Output of a DFT surrogate for materials that may not exist (not simulated directly).

Compound	Method	Remark	Work of separation [J/m²]
Fm-3m Ni (100) covered by P-3m1 CaI2 (0001)	ML-r²SCAN+rVV10	this method failed a lab check	0.80
Fm-3m NaCl (100) covered by Fd-3m Si (110)	ML-r²SCAN+rVV10	this method failed a lab check	0.21
P2/c InNbO4 (110) covered by C2/m MgV2O6 (201)	ML-r²SCAN+rVV10	this method failed a lab check	0.96
Pnnm CaBr2 (010) covered by P4/mmm Ba2Nb5O9 (001)	ML-r²SCAN+rVV10	this method failed a lab check	0.46
Fm-3m MgO (100) covered by P4_2/mnm RuO2 (101)	ML-r²SCAN+rVV10	this method failed a lab check	1.29
Pm-3m ScPt3(100) on Pm-3m BaSnO3(100)	ML-r²SCAN+rVV10	this method failed a lab check	2.90
I4_1md TaP (101) covered by P4/mmm TiAl (110), lattice match 2	ML-r²SCAN+rVV10	this method failed a lab check	3.39
F-43m InP (110) covered by I4/m Ti5Se4 (110)	ML-r²SCAN+rVV10	this method failed a lab check	0.65
P4/nmm BaZrN2 (001) covered by Pnma IrGe (001)	ML-r²SCAN+rVV10	this method failed a lab check	1.68
R-3c IrF3 (01-12) covered by I4_1md TaP (101)	ML-r²SCAN+rVV10	this method failed a lab check	2.44
Fm-3m Al (100) covered by Fm-3m PbSe (100)	ML-r²SCAN+rVV10	this method failed a lab check	0.74
P4/nmm NdOBr (001) covered by P6_3/mmc Co (10-11)	ML-r²SCAN+rVV10	this method failed a lab check	0.49
Pn-3m Cu2O (110) covered by Fm-3m NaCl (100)	ML-r²SCAN+rVV10	this method failed a lab check	0.73
P63/mmc Sm(0001) on P4/nmm ZrSiSe(001)	ML-r²SCAN+rVV10	this method failed a lab check	1.98
Fm-3m SnTe (100) covered by Fm-3m TiN (100)	ML-r²SCAN+rVV10	this method failed a lab check	0.74
Pnma GeSe(100) on P42/mnm TiO2(101)	ML-r²SCAN+rVV10	this method failed a lab check	0.41
P4mm PbTiO3 (210) covered by Pm-3m RbCaF3 (110)	ML-r²SCAN+rVV10	this method failed a lab check	1.39
P-3m1 Ge2Sb2Te5 (0001) covered by P6_3/mmc PtSn (10-11)	ML-r²SCAN+rVV10	this method failed a lab check	1.04
P3_221 SiO2 (10-10) covered by Fm-3m Cu (100)	ML-r²SCAN+rVV10	this method failed a lab check	2.05
Ccce AuSn4(001) on Cc Ga2Se3(010), fit 2	ML-r²SCAN+rVV10	this method failed a lab check	0.54
C2/m Ni3Sn4(100) on P21/c NdPO4(001)	ML-r²SCAN+rVV10	this method failed a lab check	0.92
P-3m1 ZrSe2 (0001) covered by P-6m2 MoC (10-10)	ML-r²SCAN+rVV10	this method failed a lab check	0.39
Fm-3m NdS (100) covered by Pm-3m BaZrO3 (100)	ML-r²SCAN+rVV10	this method failed a lab check	1.57
Fd-3m Ge (110) covered by Pnma NiSi (001), lattice match 2	ML-r²SCAN+rVV10	this method failed a lab check	2.12